These calculated values have been blurred a little, so none is exact

Q: What does approximate HSE06 give for P on Si's site next to a vacancy of Si in alpha-quartz SiO2 [P3221]?
A: The binding energy, neutral complex from neutral partners is 4.78 eV.

Task: estimate the approximate HSE06 result for the Cl_C substitutional defect paired with a vacant C site at nearest-neighbour distance in 4H-SiC [P63mc] (remark: Cl_C–v_C(+1) has rearranged away from the named sites).
Answer: binding energy (attraction positive) for Cl_C(+1) + v_C(0) → Cl_C–v_C(+1) 3.08 eV

Task: estimate the approximate HSE06 result for a nearest-neighbor pair of a S_O substitution and a N atom occupying an O site in baddeleyite-type HfO2 (remark: a level of N_O–S_O may be missing).
Answer: binding energy, neutral complex from neutral partners 0.79 eV

Q: What does approximate HSE06 give for an interstitial H atom adjacent to one Zr atom in place of a host Al atom in wurtzite AlN?
A: The E_B (neutral) is 2.98 eV.